crystal; symmetry; theory; remark; result
MgPSe3(0001) (R-3)/GaN(110) (F-43m), lattice match 2; -; ML-r2SCAN+rVV10; this method failed a lab check; interfacial work of separation 0.4 J/m²
monoclinic Sc5V2SnGe3Se2; P21/c; ML-HSE06; -; estimated band gap Eg 0.0 eV
monoclinic PrGaTe2; P21/m; ML-HSE06; 4f levels left out; estimated band gap Eg 1.3 eV
orthorhombic ThNiGe2; Cmcm; ML-r2SCAN; -; bulk modulus 123 GPa